Estimates, from a fitted model

# ML-estimated elastic constant C11 [gigapascals]; ML-estimated thermal conductivity [W/(m K)]
Cu3SeO6, 125 2.9
Pt2.8492S0.1Ga0.9088Mo0.142, 290 11
PrOF, 204 4.9
Sn0.97In0.03, 69 33
rhombohedral SiRe2O6 (R-3m), 421 10
Zr(TeS4)2, 45.4 1.1
In0.87Pb0.13, 44.5 39
PdAlCu2, 168 110
Ga2V2Bi2O11, 129 2.0
Co0.85Cu0.15P3, 290 14
YbZrSF5, 144 2.2
Cu7Rh2, 204 55
Al2GeO5, 232 8
Ti0.53V0.47, 148 17
V0.3Nb0.7, 239 24
HoNi2B2H, 285 28
CaOsF6, 34.8 1.6
Pd0.2Ir0.8, 497 110
Sr2LuNi5, 123 16
tetragonal HoPt2B2C (I4/mmm), 318 15
F2, 6.3 2.3
Fe0.91Mn0.09, 209 37
SrRbF3, 87 2.4
Mo3Ti3.38Te3.62, 167 6.6